| crystal | symmetry | functional | magnetization M [Bohr magnetons per atom] |
|---|---|---|---|
| IrGe6 | I4/mmm | ML-r²SCAN | 0.000 |
| BaZnB2O5 | C2 | ML-r²SCAN | 0.000 |
| orthorhombic Cr5Sb4 | Imm2 | ML-r²SCAN | 0.004 |
| tetragonal Mg4Pd3Ir | P4/mmm | ML-r²SCAN | 0.000 |
| tetragonal Pt2TaAl | I4/mmm | ML-GGA-PBEsol | 0.000 |
| orthorhombic Y2InSn3 | Cmmm | ML-r2SCAN+rVV10 | 0.000 |
| Sc2NbB4 | Imm2 | ML-r²SCAN | 0.000 |
| AgSn2Si3 | P-3m1 | ML-r2SCAN+rVV10 | 0.000 |